Estimates from a network trained on simulations (not first-principles results).

With ML-r2SCAN+rVV10, we obtain for the body-centered cubic Ta(100)/cubic V$_3$Ge(100) interface (remark: this method failed a lab check) a work of separation per unit area of 4.70 J/m^2.
Calculations on the tetragonal Na$_2$HgO$_2$(001)/A15 Mo(100) interface with ML-r2SCAN+rVV10 (remark: this method failed a lab check) yield a work of separation per unit area of 3.15 J/m^2.
Calculations on BaAg$_2$InGa (Imm2, no. 44) with ML-r²SCAN yield a formation energy per atom of -0.33 eV per atom.
With ML-r²SCAN, we obtain for NiRe on an amorphous ZrO$_2$ substrate (remark: a learned potential made the glass) a work per unit area to separate the interface without relaxation of 2.26 J/m^2.
Calculations on Sr2Zn9Ga (Cmcm) with ML-r²SCAN yield a predicted E$_{gap}$ of 0.00 eV.
Calculations on Mg$_2$Cd$_2$TeS$_3$ (Pmn2$_1$, no. 31) with ML-HSE yield an electronic dielectric constant of 4.84.
Calculations on Sr$_2$Ti$_4$MnB$_4$Ru$_5$ (F$\bar{4}$3m, no. 216) with ML-r²SCAN yield a predicted E$_{gap}$ of 0.00 eV.
Calculations on crystalline CoTi on an amorphous ZrO$_2$ substrate with ML-r²SCAN (remark: a learned potential made the glass) yield a work per unit area to separate the interface without relaxation of 4.12 J/m^2.